{"compound": "K2Zr(IO3)6", "space_group": "No. 148", "method": "ML-r2SCAN meta-GGA", "remark": "without LO-TO splitting", "top optical phonon [cm-1]": 852}
{"compound": "CaNiSi2O6", "space_group": "No. 15", "method": "ML-r2SCAN+U", "remark": "without LO-TO splitting", "top optical phonon [cm-1]": 1042}